tetragonal WNi₄Pt₄ [I4/mmm, tetragonal] | ML-DFT-r2SCAN | resistivity–mean free path product along the worst axis 11.1 ×10⁻¹⁶ Ω m²
orthorhombic Ta₂VB₂ [Immm, orthorhombic] | ML-DFT-r2SCAN | resistivity–mean free path product along the worst axis 16.1 ×10⁻¹⁶ Ω m²
RhZnAg [Pmmm] | ML-DFT-r2SCAN | resistivity–mean free path product along the worst axis 18.4 ×10⁻¹⁶ Ω m²
tetragonal LiTa₃Os₄ [P4/mmm, tetragonal] | ML-DFT-r2SCAN | resistivity–mean free path product along the worst axis 59 ×10⁻¹⁶ Ω m²
rhombohedral Ba₂Pd₆ZnB [R-3m, rhombohedral] | ML-DFT-r2SCAN | resistivity–mean free path product along the worst axis 30.8 ×10⁻¹⁶ Ω m²
orthorhombic Ti₂Nb₅Ru [Pbam, orthorhombic] | ML-DFT-r2SCAN | resistivity–mean free path product along the worst axis 11.9 ×10⁻¹⁶ Ω m²
orthorhombic RuSn₄Zn [Cmmm, orthorhombic] | ML-DFT-r2SCAN | resistivity–mean free path product along the worst axis 47.8 ×10⁻¹⁶ Ω m²
tetragonal Ta₃Nb₄Os [P4/mmm, tetragonal] | ML-DFT-r2SCAN | resistivity–mean free path product along the worst axis 11.5 ×10⁻¹⁶ Ω m²